Rough figures, taken from calculations and perturbed at random

[approximate HSE06] polar orthorhombic HfO2, C_O-Zr_Hf pair: depth of the +1/-2 level below the CBM = 2.65 eV